Neural-network predictions for materials that may not exist

With ML-r2SCAN+U, we obtain for Ba2CuHfO5 in Pnma an energy separation to the next valence band of the same spin of 0.000 eV.
Calculations on LaTi12V3O24 in P63/mmc with ML-r2SCAN+U yield an energy separation to the next valence band of the same spin of 0.001 eV.
With ML-r2SCAN+U, we obtain for RbNaFeSi4O10 in P-1 an energy separation to the next valence band of the same spin of 0.407 eV.
Calculations on Fe2GdBr8 in C2/m with ML-r2SCAN+U+rVV10 yield an energy separation to the next valence band of the same spin of 0.230 eV.
With ML-r2SCAN+U, we obtain for BaCoNb2O8 in P-1 an energy separation to the next valence band of the same spin of 0.058 eV.
With ML-r2SCAN+U, we obtain for Co2ZrF8 in C2/m an energy separation to the next valence band of the same spin of 0.016 eV.
With ML-r2SCAN+U, we obtain for Rh2CrF7 in C2/c an energy separation to the next valence band of the same spin of 0.022 eV.
Calculations on Ni(SeO3)2 in P-3m1 with ML-DFT-r2SCAN yield an energy separation to the next valence band of the same spin of 0.038 eV.
Calculations on CaNpTiO6 in P-31c with ML-DFT-r2SCAN yield an energy separation to the next valence band of the same spin of 0.000 eV.
Calculations on KCaMnH6 in F-43m with ML-DFT-r2SCAN yield an energy separation to the next valence band of the same spin of 1.422 eV.
Calculations on Mg9Ta3Co4Si2O27 in Pca21 with ML-r2SCAN+U yield an energy separation to the next valence band of the same spin of 0.006 eV.
Calculations on BV2S4 in P1 with ML-DFT-r2SCAN yield an energy separation to the next valence band of the same spin of 0.114 eV.
With ML-r2SCAN+U+rVV10, we obtain for UIBr2 in P-1 an energy separation to the next valence band of the same spin of 0.006 eV.
Calculations on Pb2MoF8 in C2/m with ML-r2SCAN+U yield an energy separation to the next valence band of the same spin of 0.076 eV.
With ML-DFT-r2SCAN, we obtain for Ba7Ir(BO3)6 in R-3 an energy separation to the next valence band of the same spin of 0.038 eV.
With ML-r2SCAN+rVV10, we obtain for U2H2Br3Cl in P3m1 an energy separation to the next valence band of the same spin of 0.004 eV.
With ML-DFT-r2SCAN, we obtain for CuMoTaO6 in P42nm an energy separation to the next valence band of the same spin of 0.001 eV.
Calculations on PbMnI4 in C2/m with ML-r2SCAN+U+rVV10 yield an energy separation to the next valence band of the same spin of 0.132 eV.
Calculations on K2NiCl5 in I4mm with ML-r2SCAN+U+rVV10 yield an energy separation to the next valence band of the same spin of 0.107 eV.
Calculations on EuCuTeO6 in P-31c with ML-DFT-r2SCAN yield an energy separation to the next valence band of the same spin of 0.001 eV.
Calculations on Na2FeF5 in Immm with ML-r2SCAN+U yield an energy separation to the next valence band of the same spin of 0.134 eV.
Calculations on Cs3PbNi2F9 in P-3m1 with ML-r2SCAN+U yield an energy separation to the next valence band of the same spin of 0.347 eV.
Calculations on PbOsBr6 in C2/c with ML-r2SCAN+rVV10 yield an energy separation to the next valence band of the same spin of 0.052 eV.
Calculations on CaV4O8 in Pm with ML-r2SCAN+U yield an energy separation to the next valence band of the same spin of 0.061 eV.
Calculations on Ca2NiTeO6 in C2/c with ML-r2SCAN+U yield an energy separation to the next valence band of the same spin of 0.019 eV.
Calculations on Fe2NiMoO6 in P21/c with ML-r2SCAN+U yield an energy separation to the next valence band of the same spin of 0.002 eV.
Calculations on Ca14U7Mn7CrFe2O46 in P1 with ML-r2SCAN+U yield an energy separation to the next valence band of the same spin of 0.088 eV.
Calculations on Ni5Cr3O12Cl in P63 with ML-r2SCAN+U yield an energy separation to the next valence band of the same spin of 0.001 eV.
With ML-DFT-r2SCAN, we obtain for Na3EuSi3O8(OH)2 in Pnma an energy separation to the next valence band of the same spin of 0.000 eV.
With ML-r2SCAN+U, we obtain for MnGa(BO3)2 in P-1 an energy separation to the next valence band of the same spin of 0.737 eV.
Calculations on Ba2NiF6 in I4/mmm with ML-r2SCAN+U yield an energy separation to the next valence band of the same spin of 0.007 eV.
Calculations on Tl3Pb2MnF9 in P-3m1 with ML-r2SCAN+U yield an energy separation to the next valence band of the same spin of 0.092 eV.